Surrogate-model predictions

## alpha-Al2O3 (R-3c), first-neighbour pair formed by the Ta_Al substitutional defect and La on the Al sublattice
surrogate HSE06 results
fixed-charge binding energy (q = +2): 0.41 eV

## wurtzite GaN, nearest-neighbor pair of substitutional Sn on the Ga sublattice and Hf on the Ga site
ML-predicted HSE06 results
binding energy for Hf_Ga(+1) + Sn_Ga(+1) + 2 e⁻ → Hf_Ga–Sn_Ga(0): -0.31 eV

## 4H-SiC, nearest-neighbour pair of the Na_i defect and Be at a site normally held by C
ML-predicted HSE06 results
charge-conserving binding energy for Be_C(0) + Na_i(+1) → Be_C–Na_i(+1): 0.78 eV

## c-Si, Co interstitial adjacent to a vanadium interstitial
ML-estimated HSE06 results
binding energy (positive if they attract) (between neutral defects): 0.93 eV

## HfZrO4 (Pc), single F atom replacing O adjacent to the Be_Hf substitutional defect, an ordered alloy
ML-HSE06 results
charge-conserving binding energy for Be_Hf(-2) + F_O(-1) → Be_Hf–F_O(-3): 0.53 eV